ML-r2SCAN+rVV10 gives amorphous Ti50Zr45Hf5 oxide (remark: a learned potential made the glass) a Young's modulus (Y) of 133 GPa.
ML-DFT-r2SCAN predicts that amorphous Si76Al15Ti9 oxide (remark: a learned potential made the glass) has a predicted E_gap (incl. tail states) of 3.4 eV.
ML-r2SCAN+rVV10 gives a film of Mg2Sn (111) on WC (10-11), coincidence cell 2 (remark: this method failed a lab check) a work of separation of 2.3 J/m^2.
ML-DFT-HSE06 predicts that ordered TlI0.4Br0.6 (P6_3/mmc, hexagonal) has a predicted VBM–CBM gap of 2.7 eV.
ML-DFT-r2SCAN gives LiGeSbO5 (C2/c) a high-frequency dielectric constant ε_∞ of 3.3.
ML-r2SCAN+rVV10 with HSE06 band edges predicts that NbRu (111) on SrGeTeO6 (0001) (remark: this method failed a lab check) has a barrier height Φ_Bn of 0.3 eV.
an ML model of the study of adsorption in HSE06 (starting from r2SCAN's structures) gives the (001) surface of PdSnO2 (Pmn21) a ΔE_O* (HSE06) of 2.4 eV.
ML-r2SCAN+rVV10 with HSE06 band edges gives monolayer PtSe2 on Zn(0001) (remark: this method failed a lab check) a barrier height Φ_Bn of 0.6 eV.